| Crystal | Space group | System | Theory | Result |
|---|---|---|---|---|
| Ca16ZnIr7 intermetallic | Pbcm, no. 57 | (100)-oriented surface | ML-RPBE | adsorption energy of CO by RPBE -1.71 eV |
| YAl4Ga6Cu5Ni4 | R-3m | (0001) surface | ML-BEEF-vdW, on RPBE's structures | adsorption energy of Cl by BEEF-vdW -1.70 eV |
| Co3Pt intermetallic | Amm2, no. 38 | (010)-oriented surface | ML-r²SCAN | adsorption energy of O by r2SCAN -0.06 eV |
| MgBe3Se4 | I-42m | (102) surface | ML-RPBE | adsorption energy of H by RPBE 1.65 eV |
| TaRu6Sn intermetallic | P4/mmm, no. 123 | (001)-oriented surface | ML-RPBE | adsorption energy of H by RPBE -0.41 eV |
| dysprosium indium carbide (Dy3InC) | Pm-3m, no. 221 | (100)-oriented surface | ML-RPBE | adsorption energy of H by RPBE -0.85 eV |
| Bi3V2Sb4Te20 (11-2) surface | P-1, no. 2 | - | ML-RPBE | adsorption energy of S by RPBE 0.35 eV |
| yttrium antimonide (YSb2) | P4/nmm, no. 129 | (001)-oriented surface | ML-RPBE | adsorption energy of OH by RPBE -0.71 eV |
| scandium titanium oxide (ScTiO3) | Pnma, no. 62 | (100)-oriented surface | ML-RPBE | adsorption energy of S by RPBE -2.29 eV |
| SrPdCuAl intermetallic | R3m, no. 160 | (10-11)-oriented surface | ML-RPBE | adsorption energy of CO by RPBE -1.00 eV |
| Au3GaSrBaS7 (1-10) surface | P1, no. 1 | - | ML-RPBE | adsorption energy of N by RPBE 1.61 eV |
| ordered Hf0.5Zr0.5CuP2 (001) surface | Pmmm, no. 47 | - | ML-RPBE | adsorption energy of OH by RPBE -0.01 eV |